{"compound": "Hf3Zr4Zn4N6", "space_group": "R-3m, no. 166", "method": "ML-r2SCAN meta-GGA", "B0 [GPa]": 174}
{"compound": "Sb3Ti deposited on a-ZrO2, with 4.5 O/nm² at the interface", "method": "ML-r2SCAN meta-GGA", "remark": "a learned potential made the glass; this method failed a lab check", "effective metal work function [eV]": 4.35}
{"compound": "AlxGa1−xSb (x = 0.5625)/In0.125Al0.1875Ga0.6875Sb heterojunction, coherently strained to (001)-oriented GaSb", "method": "ML-HSE06 + spin-orbit coupling", "remark": "this method failed a lab check", "conduction band discontinuity ΔEc (positive if higher in the second layer) [eV]": -0.31}
{"compound": "BeZn3Cu4Pd4O16", "space_group": "P63mc, no. 186", "method": "ML-r2SCAN+rVV10, averaged at 300 K", "avg. mh* [mₑ]": 6.6}
{"compound": "ZnSb2S4", "space_group": "Fd-3m, no. 227", "system": "Zn–Sb exchange defect, charge: 0", "method": "ML-r2SCAN meta-GGA", "close anti-site pair energy [eV]": 0.93}
{"compound": "AgCaGaSe3", "space_group": "Cm", "system": "Ca on Ga's site", "method": "ML-r2SCAN+rVV10 with HSE06 band edges", "remark": "further charges may be stable", "acceptor ionization energy (0/-) [eV]": 0.15}
{"compound": "ordered CsW1.5Mo1.5Se1.5S1.5", "space_group": "P-6, no. 174", "method": "ML-r2SCAN+rVV10", "formation enthalpy [eV per atom]": -0.82}
{"compound": "Al2SiS", "space_group": "I-42d", "system": "(110) surface", "method": "ML-r2SCAN meta-GGA", "valence band maximum below the vacuum level [eV]": 5.33}
{"compound": "Ir(111) on a ZnTiO3(0001) substrate", "method": "ML-r2SCAN+rVV10 with HSE06 band edges", "n-type Schottky barrier height [eV]": 2.64}
{"compound": "FeGe53", "space_group": "F-43m, no. 216", "method": "ML-r2SCAN meta-GGA", "predicted band gap [eV]": 0.11}
{"compound": "Zn3Cd4Co9O16", "space_group": "P21, no. 4", "method": "ML-r2SCAN meta-GGA", "hole effective mass [mₑ]": 5.6}
{"compound": "P63/mmc WB2(10-12) on Fm-3m PbS(111), fit 2", "method": "ML-r2SCAN+rVV10 with HSE06 band edges", "remark": "this method failed a lab check", "n-type Schottky barrier height [eV]": 0.02}